Machine-learning estimates, not calculations

| compound | case | theory | remark | result |
|---|---|---|---|---|
| fluorite-type CoSi2 | Zn_Si with a neighbouring V_Si | estimated r2SCAN | - | migration enthalpy 1.92 eV |
| polar orthorhombic HfO2 | complex of substitutional Si on the O sublattice and an extra, interstitial O atom | surrogate HSE06 | shallow levels aren't counted | +2/0 thermodynamic level below the CBM 2.76 eV |
| GaSb | Ga-site W with an adjacent Ga vacancy with charge +1, zinc-blende | surrogate HSE06 | - | diffusion barrier 1.92 eV |
| silicon | one C atom in place of a host Si atom and one Co atom in an interstitial position on neighbouring sites | ML-HSE06 | - | binding energy of the pair in charge state 0 0.08 eV |